(SiO2)0.734(Y2O3)0.139(La2O3)0.127 glass by ML-HSE06 (remark: a learned potential made the glass) => predicted E_g (with band tails) 5.8 eV
Ga11Ge6Te83 glass by ML-r2SCAN+D3 (remark: a learned potential made the glass) => predicted E_gap (excl. tail states) 0.9 eV
amorphous Si56Al25Ta19 oxide by ML-r2SCAN (remark: a learned potential made the glass) => predicted E_g (with band tails) 3.8 eV
Si26Sb5Te69 glass by ML-r2SCAN+D3 (remark: a learned potential made the glass) => predicted E_gap (excl. tail states) 1.3 eV
Ge19Si10Se71 glass by ML-r2SCAN+D3 (remark: a learned potential made the glass) => predicted E_gap (excl. tail states) 1.8 eV
amorphous Sr57As21Y11Ti11 oxide by ML-HSE06 (remark: a learned potential made the glass) => predicted E_g (with band tails) 4.6 eV
Si22Sb23Se55 glass by ML-HSE06 (remark: a learned potential made the glass) => predicted E_gap (excl. tail states) 2.2 eV
amorphous Si89La11 oxynitride with 23% N by ML-HSE06 (remark: a learned potential made the glass) => predicted E_g (with band tails) 4.6 eV
(La2O3)0.288(SiO2)0.4(Y2O3)0.184(Sc2O3)0.128 glass by ML-HSE06 (remark: a learned potential made the glass) => predicted E_g (with band tails) 5.4 eV
Si0.47Y0.25Al0.18Ti0.1O1.298N0.325 glass by ML-HSE06 (remark: a learned potential made the glass) => predicted E_g (with band tails) 3.7 eV
Ga92Se8 glass by ML-HSE06 (remark: a learned potential made the glass) => predicted E_gap (excl. tail states) 2.0 eV
amorphous Sb26Se74 by ML-HSE06 (remark: a learned potential made the glass) => predicted E_gap (excl. tail states) 1.4 eV